Q: What does ML-HSE06 on a learned potential's paths give for Zr vacancy hopping in Zr3Mn6S8O4 [P-1] (ion charge: 3, path: the easiest)?
A: The migration energy is 1.90 eV.

Q: What does ML-DFT (r2SCAN) give for RbIn8As7Te2 [P-4m2]?
A: The modulus of elasticity in shear is 21.4 GPa.

Q: What does ML-r2SCAN with HSE06 band edges give for the EuSi2/AlGaN2 (0001) metal-semiconductor junction (remark: this method failed a lab check)?
A: The n-type barrier height is 0.89 eV.

Task: estimate the ML-DFT (r2SCAN) result for Y3NiIn [P3m1].
Answer: plasma frequency 2.00 eV

Q: What does ML-r2SCAN+rVV10 give for amorphous Si89Ge8Al3 oxide (remark: a learned potential made the glass)?
A: The tensile modulus is 66 GPa.

Task: estimate the ML-r2SCAN+rVV10 result for F-43m AlP(110) on I-42d CuGaS2(101) (remark: this method failed a lab check).
Answer: work per unit area to separate the interface into two free surfaces 1.01 J/m²

Q: What does ML-r2SCAN+U give for Mn2ScTaO6 [P21] (remark: without LO-TO splitting)?
A: The maximum zone-center phonon frequency (no LO-TO splitting) is 776 cm-1.

Q: What does ML-r2SCAN+rVV10 with HSE06 band edges give for P-6m2 TaN (10-10) deposited on Pnnm CaCl2 (010) (remark: this method failed a lab check)?
A: The n-type barrier height is 4.36 eV.

Q: What does ML-DFT (r2SCAN) give for Ba3W on amorphous HfO2 (remark: a learned potential made the glass; this method failed a lab check)?
A: The effective work function of the metal on the dielectric is 3.25 eV.

Task: estimate the ML-DFT (r2SCAN) result for Mg2Ga6Fe4Ni27Rh9 [P4mm].
Answer: E_f -0.22 eV/atom

Task: estimate the ML-DFT (r2SCAN) result for Ba3B6PIr2Os3 [Pnnm].
Answer: plasma frequency 2.40 eV

Task: estimate the ML-r2SCAN+rVV10 with HSE06 band edges result for Fm-3m TiN(100) on Pnma SrSnO3(101), fit 2 (remark: this method failed a lab check).
Answer: n-type barrier height -0.29 eV

Q: What does ML-hybrid DFT (HSE06) give for Ba9Sn3HgAs14 [I4122]?
A: The electronic contribution to the dielectric constant is 9.9.

Task: estimate the ML-DD-RSH-CAM result for P vacancy in Ca5P8 [C2/m] (remark: further charges may be stable).
Answer: ε(0/+) − E_v 1.98 eV

Q: What does ML-r2SCAN+rVV10 give for amorphous Fe77B23 oxynitride with 18% N (remark: a learned potential made the glass)?
A: The gravimetric density is 4.50 g/cm^3.

Task: estimate the ML-r2SCAN+rVV10 with HSE06 band edges result for a film of Pmn21 Cu2HgSiS4 (010) on Fd-3m MgSc2S4 (100).
Answer: valence band step from MgSc2S4 to Cu2HgSiS4 1.14 eV

Q: What does ML-DFT (r2SCAN) give for the Ba4CaZnSi8Ga4O28 (100) surface [Fmm2]?
A: The IP is 6.57 eV.

Q: What does ML-r2SCAN+rVV10 give for P63/mmc TaS2 (0001) grown on P-4m2 AlInAs2 (001) [zincblende (100)] (remark: this method failed a lab check)?
A: The work per unit area to separate the interface into two free surfaces is 0.57 J/m².

Task: estimate the ML-r2SCAN+D3 result for amorphous As26Ge16S41Se12Si5 (remark: a learned potential made the glass).
Answer: estimated bandgap without tail states 1.93 eV

Task: estimate the ML-HSE06 + spin-orbit coupling result for a Ge/Si0.71875Ge0.28125 heterostructure, coherently strained to (001)-oriented GaAs (remark: this method failed a lab check).
Answer: valence band step from Si0.71875Ge0.28125 to Ge 0.46 eV

Task: estimate the ML-DFT (r2SCAN) result for amorphous In47Zn37Sn16 oxide (remark: a learned potential made the glass).
Answer: static k value 15.2

Task: estimate the ML-DFT (r2SCAN) result for the TaO3 (103) surface [P4/mmm].
Answer: workfunction 6.91 eV

Q: What does ML-r2SCAN+rVV10 with HSE06 band edges give for P-3m1 Zr5Te6 (10-11) deposited on Fm-3m Rb2S (111) (remark: this method failed a lab check)?
A: The n-type barrier height is 1.61 eV.

Task: estimate the ML-r2SCAN+rVV10 with HSE06 band edges result for Fd-3m YIr2 (111) deposited on P63mc MgTe (10-10) (remark: this method failed a lab check).
Answer: n-type barrier height 1.37 eV

Task: estimate the ML-hybrid DFT (HSE06) result for amorphous Sb47Ti41La12 oxide (remark: a learned potential made the glass).
Answer: estimated gap with tail states 4.01 eV

Task: estimate the ML-DFT (r2SCAN) result for La3Cu6Sn8Ru2 [P-43m].
Answer: estimated bandgap 0.00 eV

Q: What does ML-DFT (r2SCAN) give for MoSc on amorphous Al2O3 (remark: a learned potential made the glass; this method failed a lab check)?
A: The effective work function of the metal on the dielectric is 3.46 eV.

Q: What does ML-r2SCAN+U give for RaSc(BO3)F2 [P-62c]?
A: The modulus of elasticity in shear is 38.6 GPa.

Task: estimate the ML-DFT (r2SCAN) result for Ag2BeF4 [P21/c] (remark: without LO-TO splitting).
Answer: maximum zone-center phonon frequency (no LO-TO splitting) 836 cm-1

Task: estimate the ML-DFT (r2SCAN) result for CuZnPdO4 [Imma].
Answer: m_h* 3.3 mₑ

Q: What does ML-r2SCAN+U give for the (21-31) surface of Y2MoO6 [P321] (from the bulk band edges)?
A: The IP is 7.33 eV.

Task: estimate the ML-DFT (r2SCAN) result for HfZn2CoPt4 [I4/mmm].
Answer: bulk modulus K 204 GPa